Compound  Symmetry  System  Method  Remark  Ionization energy [eV]
(100) AuCuHfTe₃ surface  P2₁/m  -  ML-DFT (r2SCAN)  -  4.8
(001) K₈Sb₂Te surface  Immm  -  ML-DFT (r2SCAN)  -  2.1
(100) Mg₂Cd₃TeS₄ surface  Cmc2₁  -  ML-r2SCAN+rVV10  -  6.1
Rb3U4V9O34  P-3m1  (0001) surface  ML-r2SCAN+U+rVV10  -  5.0
(101̄) Ba₂Rb₂Te₃ surface  C2/m  -  ML-r2SCAN+rVV10  -  4.1
(111̄) double perovskite Sr₂ZnUO₆ surface  -  -  ML-r2SCAN+D4  -  5.2
(001) Ba₉Pb₁₆Sn₈O₂₅Se₂S₁₄ surface  I4/mmm  -  ML-DFT (r2SCAN)  -  4.5
(010) BaCu₄Te₃ surface  Cmcm  -  ML-DFT (r2SCAN)  -  2.7
LiReO4  Cmce  (010) surface  ML-DFT (r2SCAN)  -  8.6
(101) Ga₃Re₃Si₅Ge₄ surface  Imma  -  ML-DFT (r2SCAN)  -  4.7
(001) MgH₂F₆ surface  C2/c  -  ML-r2SCAN+rVV10  -  9.9
(0001) La₅Bi₃Al₈O₂₄ surface  R3  -  ML-DFT (r2SCAN)  -  5.4
(100) BaY₂S₄ surface  Pnma  -  ML-DFT (r2SCAN)  -  4.6
(001) EuAl₈In₇Ga₁₆O₄₈ surface  P1̄  -  ML-DFT (r2SCAN)  -  6.4
Cd2HfO4  C2/m  (111) surface  ML-DFT (r2SCAN)  -  6.0
(011̄2) Sr₅ZrTi₄O₁₅ surface  R3̄m  -  ML-DFT (r2SCAN)  -  5.9
(21̄1̄6) Sc₆WO₁₂ surface  R3̄  -  ML-r2SCAN+rVV10  -  6.6
(131) lithium metaplumbate surface  C2/c  -  ML-DFT (r2SCAN)  -  6.0
(022̄1) Al₂(N₃)₃N surface  R3̄m  -  ML-r2SCAN+rVV10  -  6.2
La2SnO4  P21  (111) surface  ML-DFT (r2SCAN)  -  4.3
(001) MgZnBe₄N₄ surface  P2/m  -  ML-DFT (r2SCAN)  -  3.8
(010) AgHgAlTe₃ surface  Cm  -  ML-DFT (r2SCAN)  -  5.3
(201̄) K₃RbN₄O₈ surface  C2/m  -  ML-DFT (r2SCAN)  -  5.0
(001) tellurium dichloride surface  P2₁2₁2₁  -  ML-r2SCAN+D4  -  6.7
(100) Ga₃YN₄ surface  Pmn2₁  -  ML-DFT (r2SCAN)  -  4.4
(001) CaMoTeO₆ surface  P2₁2₁2  -  ML-r2SCAN+rVV10  -  8.0
(112̄0) LaY₂B₃O₉ surface  P6₃cm  -  ML-DFT (r2SCAN)  -  6.0
(101̄) PmScSiO₅ surface  P1̄  -  ML-r2SCAN+rVV10  4f levels left out  6.7
(001) Sm₂CaO₄ surface  C2/m  -  ML-DFT (r2SCAN)  4f levels left out  5.7
(112̄0) Li₃NbO₃ surface  P6₃/mmc  -  ML-r2SCAN+rVV10  -  2.5
TiTa2SeN4  Cmcm  (111) surface  ML-DFT (r2SCAN)  -  5.6
(001) Ru₃SeS₅ surface  P2₁  -  ML-DFT (r2SCAN)  -  5.1